Surrogate-model predictions

Q: What does surrogate HSE06 give for interstitial Li as a nearest neighbour of an extra Be atom between lattice sites in wurtzite GaN [P63mc]?
A: The stabilization energy of the pair in Be_i(+2) + Li_i(+1) + 2 e⁻ → Be_i–Li_i(+1) is -0.13 eV.

Q: What does ML-estimated HSE06 give for a complex of sulfur replacing an oxygen atom and a carbon interstitial in monoclinic HfO2 (remark: shallow levels aren't counted)?
A: The +8/+6 level, VBM-referenced is 0.77 eV.